La2O3-TiO2-MgO-Y2O3 glass (molar ratio 29.9:34.7:26.4:9)
functional: ML-r2SCAN+rVV10
remark: a learned potential made the glass
volumetric mass density: 5.2 g/cc

NiSc2O5 (Pc, monoclinic)
functional: ML-HSEsol
remark: without LO-TO splitting
top zone-centre optical mode: 742 cm-1

AsIr2RuS2O12 (Cmmm, orthorhombic)
functional: ML-r2SCAN+rVV10
modulus of elasticity in shear: 84 GPa

bilayer VBr3
functional: ML-r2SCAN+rVV10
remark: this method failed a lab check
reversible work of separation per unit interface area: 0.20 J/m2